- B2 PrMg (110) contact to orthorhombic K2PtS2 (011): ML-r2SCAN+rVV10 with HSE06 band edges (remark: this method failed a lab check; 4f levels left out) electron barrier 0.31 eV
- Zn2SnO4 (zinc orthostannate) (#227): ML-r2SCAN meta-GGA (remark: without LO-TO splitting) top optical phonon 688 cm-1
- La/CdTe (110): ML-r2SCAN meta-GGA interface energy -3.32 J/m²
- Na2CsTiBr6 (P1): ML-r2SCAN+U+rVV10 mean electron mass 17.2 m_e
- MnSb2SrTe6 (#10): ML-r2SCAN meta-GGA estimated band gap 0.48 eV
- TlMn3Cu2GaSnS8 (P-1): ML-r2SCAN+U shear modulus 18.4 GPa
- Al3CsGeIr4 (#129): ML-r2SCAN+rVV10 bulk modulus 58 GPa
- 1T-TaS2–ML SnS2 interface: ML-r2SCAN+rVV10 with HSE06 band edges (remark: this method failed a lab check) electron barrier 0.36 eV
- amorphous Al57Ni33Si10 oxide: ML-r2SCAN+rVV10 (remark: a learned potential made the glass) formation energy -2.79 eV/atom
- CaLiN (#15): ML-r2SCAN meta-GGA mean electron mass 0.35 m_e
- RhSi2 (R-3m), Si migration by the vacancy mechanism, path: the easiest: ML-r2SCAN on a learned potential's paths migration barrier 0.55 eV
- Be2(CN2)Cl2 (C2/m): ML-HSE06 hybrid DFT estimated band gap 5.59 eV
- non-crystalline NbSe (atomic ratio Nb:Se = 31:69): ML-r2SCAN with HSE06's shift (remark: a learned potential made the glass; this method failed a lab check) estimated Tauc gap 1.68 eV
- Al22Ca4Cu9Fe3Sr2 (#47): ML-r2SCAN meta-GGA shear modulus 61 GPa
- Os on O-terminated diamond(110): ML-r2SCAN meta-GGA interface energy 3.22 J/m²
- (114)-oriented Al2Mn5Si surface (#139): an ML model of the study of adsorption in HSE06 (starting from r2SCAN+rVV10's structures) adsorption energy of CO by HSE06 -1.81 eV